Approximate values from a learned model for possibly hypothetical materials (not simulated directly)

Na5CoTeCO4 [P31c], (0001) surface | ML-r²SCAN | surface energy per unit area 0.39 J/m^2